Estimates for ideal, clean interfaces

formula & functional & work of separation [J/m²] \\
\hline
Pnma ThS2(100) on F-43m InAs(100) & ML-predicted r²SCAN+rVV10 & 1.39 \\